Properties predicted by machine learning for known or invented materials (not calculations):

Calculations on NSeF<sub>3</sub> (Pnma, #62) with ML-HSE06+D3 yield a formation energy of -0.99 eV/atom.